ML-r²SCAN with HSE06 band edges predicts that a VGe2 contact to 4H-SiC(0001) (remark: this method failed a lab check) has an n-SBH of 1.39 eV. ML-r²SCAN with HSE06 band edges gives NbCrN on ZnS(110) (remark: this method failed a lab check) an n-SBH of 1.22 eV. ML-r²SCAN with HSE06 band edges gives Ta5B6 on c-BN(110) (remark: this method failed a lab check) an n-SBH of 3.06 eV. ML-r²SCAN with HSE06 band edges predicts that TiSe on F-terminated diamond(110) (remark: this method failed a lab check) has an n-SBH of 0.70 eV. ML-r²SCAN with HSE06 band edges gives a LaPd5 contact to AlAs(001) (remark: this method failed a lab check) an n-SBH of 0.90 eV. ML-r²SCAN with HSE06 band edges predicts that a Zr3Cu4Si2 contact to GaAs(001) (remark: this method failed a lab check) has an n-SBH of 0.53 eV. ML-r²SCAN with HSE06 band edges predicts that a LaPt5 contact to ZnSe(001) (remark: this method failed a lab check) has an n-SBH of 1.15 eV. ML-r²SCAN with HSE06 band edges predicts that Ru2Si on ZnO(10-10) (remark: this method failed a lab check) has an n-SBH of -0.12 eV. ML-r²SCAN with HSE06 band edges gives Co on AlGaN2(000-1) (remark: this method failed a lab check) an n-SBH of 2.09 eV. ML-r²SCAN with HSE06 band edges gives a ScIr2 contact to Si(001) (remark: this method failed a lab check) an n-SBH of 0.48 eV. ML-r²SCAN with HSE06 band edges predicts that Pd5In3 on Si(111), with segregated C (remark: this method failed a lab check) has an n-SBH of 0.66 eV. ML-r²SCAN with HSE06 band edges gives an YSi contact to diamond(001) (remark: this method failed a lab check) an n-SBH of 4.31 eV. ML-r²SCAN with HSE06 band edges gives a NbGa3 contact to InP(001) (remark: this method failed a lab check) an n-SBH of 0.31 eV. ML-r²SCAN with HSE06 band edges predicts that a V3B2 contact to 6H-SiC(0001) (remark: this method failed a lab check) has an n-SBH of 0.79 eV. ML-r²SCAN with HSE06 band edges gives a La3In contact to ZnTe(001) (remark: this method failed a lab check) an n-SBH of 0.47 eV. ML-r²SCAN with HSE06 band edges predicts that a PdSn contact to AlN(10-10) (remark: this method failed a lab check) has an n-SBH of 3.02 eV. ML-r²SCAN with HSE06 band edges gives a PdSn4 contact to GaN(10-10) (remark: this method failed a lab check) an n-SBH of 1.06 eV. ML-r²SCAN with HSE06 band edges gives a Ta5Si3 contact to Ga2AsP(110) (remark: this method failed a lab check) an n-SBH of 0.97 eV. ML-r²SCAN with HSE06 band edges gives YPd3 on c-BN(110) (remark: this method failed a lab check) an n-SBH of 2.48 eV. ML-r²SCAN with HSE06 band edges gives a PdSi contact to GaN(0001) (remark: this method failed a lab check) an n-SBH of 0.99 eV. ML-r²SCAN with HSE06 band edges predicts that an Er5Ga3 contact to AlP(001) (remark: this method failed a lab check; 4f levels left out) has an n-SBH of 0.22 eV. ML-r²SCAN with HSE06 band edges gives a ZrNi2Si2 contact to InGaP2(110) (remark: this method failed a lab check) an n-SBH of 0.79 eV. ML-r²SCAN with HSE06 band edges gives an YGa6 contact to Ge(001) (remark: this method failed a lab check) an n-SBH of 0.33 eV. ML-r²SCAN with HSE06 band edges predicts that a Ti2AlN contact to Ga2AsSb(001) (remark: this method failed a lab check) has an n-SBH of 0.02 eV.